Estimates for ideal, clean interfaces

surrogate r2SCAN+rVV10 gives Ir(001) on MgTiO3(0001) (ilmenite structure) (remark: this method failed a lab check: a work of adhesion's change between two substrates) an ideal work of separation of 1.03 J/m2.